Machine-learning estimates, not calculations

According to surrogate HSE06, a single Mg atom replacing Hf in the first coordination shell of the Mg-on-Zr substitution in HfZrO4 (space group Pc) (an ordered alloy) has an equilibrium binding energy at the host's own trapped hole's level of 0.97 eV.

According to surrogate HSE06, a single Ga atom replacing Al adjacent to Zr at a site normally held by Al in θ-Al2O3 has a binding energy for E_F pinned at the valence band's top of 0.02 eV.

At the ML-HSE06 level, a complex of C on the N sublattice and a single C atom replacing Si at nearest-neighbour separation in β-Si3N4 shows a binding energy of the neutral pair of 1.45 eV.

According to ML-estimated HSE06, the -2 state of Be_Ca bound to a nearest-neighbour Ca vacancy in CaF2 (space group Fm-3m) (fluorite-type) has a kinetic barrier to long-range diffusion of 1.4 eV.

According to estimated HSE06, the nearest-neighbour pair of La on the Zn sublattice and the Nb_Zn substitutional defect in InGaZnO4 (space group P2/m) (an ordered alloy) has an energy released by the reaction La_Zn(+1) + Nb_Zn(+3) → La_Zn–Nb_Zn(+4) of -0.65 eV.

According to ML-predicted HSE06, the Mg_Sn-Ni_i complex in rutile SnO2 (space group P42/mnm) (remark: shallow levels aren't counted) has a position of the +1/0 level above the VBM of 1.14 eV.

At the ML-predicted HSE06 level, Al in place of one Hf atom next to substitutional Fe on the Hf sublattice in monoclinic HfO2 (space group P21/c) (remark: shallow levels aren't counted) shows a depth of the 0/-1 level below the CBM of 4.55 eV.

At the ML-predicted HSE06 level, interstitial iron beside nitrogen substituting for phosphorus in zinc-blende GaP shows a binding energy with the Fermi level at the valence band's top of 0.14 eV.

According to ML-predicted HSE06, a complex of the Ag_Si substitutional defect and the Cr_i defect at nearest-neighbour separation in diamond cubic Si has a neutral binding energy of 1.76 eV.

According to ML-estimated r2SCAN, interstitial P carrying total charge 0 in 4H-SiC has a kinetic barrier to long-range diffusion of 1.45 eV.

At the ML-HSE06 level, the Zn-on-Ge substitution paired with Si occupying one Ge site at nearest-neighbour distance in germanium shows a reaction energy gain for Si_Ge(0) + Zn_Ge(-2) → Si_Ge–Zn_Ge(-2) of -0.05 eV.

According to surrogate HSE06, Fe on Ti's site next to Li on Ti's site in tetragonal SrTiO3 has a binding energy (positive if they attract) (Fe_Ti(-1) + Li_Ti(-3) → Fe_Ti–Li_Ti(-4)) of -0.28 eV.

According to estimated HSE06, C on N's site next to Si on B's site in cubic BN (remark: shallow levels aren't counted) has a +1/0 level relative to the VBM of 0.26 eV.

According to ML-r2SCAN, the Ge interstitial in the +2 charge state in zircon, ZrSiO4 has an activation energy for migration of 0.61 eV.

At the ML-HSE06 level, one Ga atom in place of a host In atom with an extra Be atom between lattice sites as its nearest neighbour in bixbyite In2O3 shows an energy released by the reaction Ga_In(0) + Be_i(+2) → Ga_In–Be_i(+2) of 0.4 eV.

At the ML-estimated HSE06 level, C on N's site next to interstitial Cr in wurtzite AlN (remark: shallow levels aren't counted) shows a position of the +3/+2 level above the VBM of 0.14 eV.

At the ML-estimated HSE06 level, a nearest-neighbor pair of an extra, interstitial Cu atom and Li at a Si site in quartz (SiO2) (space group P3221) (remark: shallow levels aren't counted) shows a 0/-1 charge-state transition energy above the VBM of 2.99 eV.

At the ML-HSE06 level, vacancy-mediated Te_O (V_O partner), q = +2 in hafnon, HfSiO4 shows an energy barrier for diffusion (excluding formation) of 3.46 eV.

At the ML-estimated HSE06 level, a complex of F in place of one O atom and Y at a Mg site in B1 MgO (remark: shallow levels aren't counted) shows a (+1/0) level measured from the valence band maximum of 5.95 eV.

At the ML-estimated HSE06 level, the La vacancy next to Na substituting for Al in rhombohedral perovskite LaAlO3 (remark: shallow levels aren't counted) shows a ε(0/-1) above the valence band maximum of 0.63 eV.

According to surrogate HSE06, P replacing a La atom beside substitutional N on the O sublattice in hexagonal La2O3 (space group P-3m1) (remark: shallow levels aren't counted) has a transition level for -1/-3 relative to the VBM of 4.55 eV.

At the ML-estimated HSE06 level, the first-neighbour pair formed by the Ga monovacancy and Y substituting for Ga in wurtzite GaN (space group P63mc) shows a binding energy of the pair in charge state -1 of 0.53 eV.

According to estimated HSE06, a N interstitial beside Ba on the Mo site in bulk 2H-MoS2 has a binding energy (positive if they attract) (Fermi level at the conduction band's bottom) of 0.09 eV.

At the surrogate r2SCAN level, the Co interstitial, q = +1 in GeO2 (α-quartz) shows a migration enthalpy of 0.38 eV.